Formula & Symmetry & Theory & Result \\
\hline
Pt9 Sb1 Ti2 & P4/mmm & ML-r2SCAN meta-GGA & states at Fermi level 0.49 per eV per atom \\
Co2 O4 Sr1 & I4$_1$/a & ML-r2SCAN meta-GGA & vibrational free energy (200 K) 59 meV/atom \\
Ag1 Au1 Si2 Y1 & I$\bar{4}$m2 & ML-r2SCAN meta-GGA & mean sound speed 3.0 km/s \\
Au1 Ge1 S3 Sb1 & Cmcm & ML-r2SCAN meta-GGA & distance to the next conduction band 0.3 eV \\
Mg3AsBO3 & P63/mmc & ML-r²SCAN shifted to the HSE06 gap & Abbe number 14 \\
Al2 Mg1 N1 & P6$_3$/mmc & ML-r2SCAN meta-GGA & interband ε2 (2 eV) 14 \\
C22H18CuN2O18Yb2 & P-1 & ML-r²SCAN+SOC & conduction spin splitting 0 meV \\
Al1 Ca2 Ir2 Mg3 & Cm & ML-r2SCAN meta-GGA & interband ε2 (0.75 eV) 45 \\